Estimated by a model fitted to DFT

m-hafnium oxide, Na_Hf–In_Hf center by estimated DFT-HSE06 (remark: shallow levels aren't counted) → transition level above valence band (-1/-2) 1.22 eV
tetragonal tin monoxide (space group P4/nmm), molybdenum hopping between interstitial positions, 1+ charge state by estimated DFT-r2SCAN → migration barrier 0.95 eV
alpha-quartz SiO2 (space group P3221), P on Si's site next to S on O's site by estimated DFT-HSE06 (remark: shallow levels aren't counted) → transition level above valence band (+1/-1) 5.55 eV
gallium nitride (GaN), Cl_i–Sn_Ga center by ML-predicted DFT-HSE06 (remark: shallow levels aren't counted) → transition level above valence band (+1/0) 1.95 eV
silicon (Si), defect pair of vanadium in an interstitial position and lithium in an interstitial position by ML-predicted DFT-HSE06 (remark: shallow levels aren't counted) → transition level above valence band (+2/+1) 0.53 eV
wurtzite AlN (space group P63mc), C on Al's site next to Sn on Al's site by estimated DFT-HSE06 → binding energy (positive if they attract) (C_Al(+1) + Sn_Al(+1) → C_Al–Sn_Al(+2)) -0.13 eV
corundum (alumina), Ti_Al–Sn_Al center by ML-estimated DFT-HSE06 (remark: shallow levels aren't counted) → transition level above valence band (+2/+1) 3.58 eV
hexagonal lanthanum oxide, Si_La–C_O center by surrogate DFT-HSE06 → binding energy (positive if they attract) (between neutral defects) 3.08 eV
ordered Hf0.5Zr0.5O2 (space group Pc), In_Zr–C_Zr center, compositionally ordered alloy by ML-estimated DFT-HSE06 → binding energy (positive if they attract) (C_Zr(-2) + In_Zr(-1) → C_Zr–In_Zr(-3)) 0.07 eV
BN (space group F-43m), La migration by the interstitial mechanism, zinc-blende, charge +3 by ML-DFT-r2SCAN → migration barrier 3.07 eV
SiC (space group P63mc), Na migration by the vacancy mechanism, 4H, on C's site, paired with a vacancy of C, charge +1 by ML-predicted DFT-r2SCAN → migration barrier 4.06 eV
zirconium silicate (ZrSiO4) (space group I4_1/amd), K_i–Ge_Zr center by ML-estimated DFT-HSE06 → binding energy (positive if they attract) (Fermi level at the valence band's top) 0.17 eV
rutile TiO2 (space group P42/mnm), Te on O's site next to interstitial Fe by surrogate DFT-HSE06 → binding energy (positive if they attract) (Te_O(+4) + Fe_i(+2) → Te_O–Fe_i(+6)) 0.01 eV
argutite (germanium dioxide), Sn_Ge–La_Ge center by ML-estimated DFT-HSE06 (remark: shallow levels aren't counted) → transition level above valence band (0/-1) 0.93 eV
β-gallium oxide (space group C2/m), V_Ga–Cu_Ga center by surrogate DFT-HSE06 → binding energy (positive if they attract) (Cu_Ga(-1) + v_Ga(-1) → Cu_Ga–v_Ga(-2)) 0.31 eV
2H-molybdenum disulfide (space group P6_3/mmc), H_i–Ba_Mo center by ML-estimated DFT-HSE06 (remark: shallow levels aren't counted) → transition level above valence band (+1/0) 0.13 eV
zinc-blende Si0.5Ge0.5, H_i–Be_i center, compositionally ordered alloy by ML-estimated DFT-HSE06 → binding energy (positive if they attract) (Be_i(0) + H_i(-1) → Be_i–H_i(-1)) 0.62 eV
monoclinic zirconia (space group P2_1/c), Li_i–Hf_Zr center by surrogate DFT-HSE06 (remark: shallow levels aren't counted) → transition level above valence band (+1/-1) 5.06 eV